Estimates, from a fitted model

For each compound: ML-estimated bulk modulus [GPa]; ML-estimated enthalpy of formation ΔH_f [eV/atom]; ML-estimated volume per atom [Å³ per atom]; ML-estimated total thermal conductivity [W/(m K)]
TiV2O7, 58 -2.6 15.2 3.9
Li2MoH2O3I4, 12.6 -1.2 24 1.3
Zn1.8048Sr0.1152Hf1.04O4, 160 -2.8 11.9 3.3
Co2Mo3Se, 205 -0.17 14.2 3.5
cubic TiBi3 [Pm-3m], 55 -0.19 27 9
Al3NdH12, 31.5 -0.17 10.9 4.2
Cs2Mg(CO3)2, 39.6 -2.1 15.5 1.7
KSc0.94In0.06S2, 54 -2.0 23 3.0
TaSn0.0199C0.9741, 339 -0.73 11.1 46
Mo3Sb5.96Te1.04, 112 -0.16 23 3.7
Ba3NbCr0.15Mo0.85O8.5, 68 -2.9 15.5 1.2
KMg4Si3, 43.4 -0.20 23 3.3
LaReO, 157 -1.8 17.3 7.3
triclinic Sr4TiN4 [P-1], 79 -1.1 18.6 2.2
Ta0.85Nb0.15C0.99, 341 -0.74 10.9 45
Zn3Sn4P4I6O32, 47.1 -1.5 14.6 1.6
Eu4O7, 154 -3.3 14.7 4.4
LaNi2Ga2, 91 -0.57 17.7 15
LaScSe2O, 81 -2.7 21 1.9
orthorhombic CsOBrN [Pnma], 11.9 -1.0 28 0.76
TmP, 99 -1.7 22 10
tetragonal KNdS4 [P4/nbm], 42.3 -1.5 25 1.7
Cr2OsO6, 222 -1.8 10.1 16
SbS, 26.8 -0.27 25 1.4